Estimates, from a fitted model

For each compound: ML-estimated tensile modulus [GPa]; ML-estimated bulk modulus K [GPa]; ML-estimated Debye characteristic temperature [kelvins]; ML-estimated total thermal conductivity [W m⁻¹ K⁻¹]; ML-estimated volume per atom [Å³]
In3Lu8Ni: 90 65 210 9 25.3
AgSb2 [No. 61]: 59 60 180 15 25.3
Fe0.93Ni0.07: 190 150 430 57 11.87
Sn12Y: 55 51 190 20 27.0
La3C2: 53 47.6 200 3.2 25.1
FeNiO8W3 [No. 186]: 180 174 390 4.6 10.91
CaGe2Pr2: 90 60 280 4.4 27.1
La3MnTe5: 62 49.9 190 0.9 30.4